Approximate values: calculated results with some random noise added.

Within approximate r2SCAN+rVV10, the work of separation W_sep for the TaN-terminated ε-TaN-structured TaN(0001)/Ag(111) interface comes to about 1.68 J/m².
Density functional theory with approximate r2SCAN+rVV10 with HSE06 band edges puts the conduction band offset (film relative to the substrate) for tetragonal LaCuOSe(101)/monoclinic Lu₂SiO₅(111̄) at 0.2 eV.
Within the approximate HSE06 (Ansatz, unrelaxed) approximation, the segregation energy with respect to a bulk site for In substituting for Si in plane 4 (site 1, 4 Si neighbors) at the a-Ti₀.₅₀Si₀.₅₀/Si interface, sample 11 takes the value about -0.8 eV.
According to approximate r2SCAN meta-GGA, the segregation energy at the most favorable site for the Pd(S) alloy at 700 K equals about -1.4 eV.
The valence band offset (film relative to the substrate) for trigonal Se(101̄0)/trigonal AlPO₄(0001), according to approximate r2SCAN+rVV10 with HSE06 band edges, is 1.9 eV.
Within the approximate HSE06 hybrid DFT approximation, the metastable charge-state transition level (0/-) referenced to the VBM for a nearest-neighbor Al_Si–P_Si pair in disilicon dinitride oxide (Si₂N₂O) (Cmc2₁, No. 36) takes the value 6.2 eV.
For Cl migration by the vacancy mechanism in TiO2 (P42/mnm, rutile, on O's site, paired with a vacancy of O, charge +3), the approximate r2SCAN meta-GGA energy barrier for three-dimensional migration is 2.03 eV.
If you need the pair binding energy for (F_O-La_Zr)⁺ from F_O⁺ + La_Zr⁰ (energy released on pairing) for a nearest-neighbor F_O–La_Zr pair in m-zirconia, approximate PBE0 gives about -0.18 eV.
Result for Be migration by the vacancy mechanism in InP (F-43m, zinc-blende, on In's site, paired with a vacancy of In, charge -4) (remark: The guest and the vacancy have formal charges of one sign, so they may repel, and be kept together only by the definition), approximate r2SCAN meta-GGA level, highest TS energy among impurity hops: 2.12 eV.
